{"formula": "rhombohedral gallium oxide (01-12) with an orthorhombic Y3Ge4(001) overlayer, coincidence cell 2", "xc": "ML-r2SCAN+rVV10 with HSE06 band edges", "remark": "this method failed a lab check", "electron barrier [eV]": 0.57}
{"formula": "cubic SnF3(110) with a MgCu2-type YPt2(100) overlayer", "xc": "ML-r2SCAN+rVV10 with HSE06 band edges", "remark": "this method failed a lab check", "electron barrier [eV]": 1.04}